Estimates, from a fitted model

For each compound: ML-estimated volume per atom [Å³]; ML-estimated melting point T_m [K]; ML-estimated highest zone-center phonon frequency [cm⁻¹]; ML-estimated formation enthalpy [eV per atom]; ML-estimated shear modulus [gigapascals]
H8WNa2N2O3 | 10.26 578 2859 -0.9 12.6
BS4C6H2N2Cl4 | 17.31 452 2949 -0.07 5.6
TlSe3Co3 | 18.78 1024 279 -0.30 22.2
ScCo5 | 12.88 1630 322 -0.20 66
Sn2GeAsH3O3F2 | 14.96 658 1978 -1.3 14.2
rubidium sodium oxide RbNa4O5 | 14.36 947 793 -1.3 24.3
TaLuNaKO5 | 14.53 1798 828 -3.0 46.0
calcium beryllium iron oxide CaBeFe2O5 | 10.64 1664 902 -2.4 69
Sb6RhTe2 | 27.9 945 193 -0.20 27.8
Rb6Os2SeO6 | 23.5 1039 740 -1.5 13.4
NaAg3TeAs2O10 | 13.76 1040 914 -1.2 22.1
Tb4Na5Ge4O16F | 13.64 1668 834 -2.8 40.4
Er-Mn compound ErMn | 21.4 1393 179 -0.06 33.0
Li2Ba3Te5O14 | 17.02 1133 784 -1.9 21.3
Cs4Se9N9 | 27.3 495 1296 -0.13 5.5
NbMg2S5H | 19.50 1138 1395 -1.2 22.9